Estimates from a network trained on simulations for known or invented materials (not calculations)

Within ML-r²SCAN, HfTi2Se3 [P63/mmc, no. 194] is found to have a B0 of 119 GPa. Er3Ga6Cu3Sn3Pd4 [Pmm2, no. 25] was studied in ML-r²SCAN, where its B0 equals 106 GPa.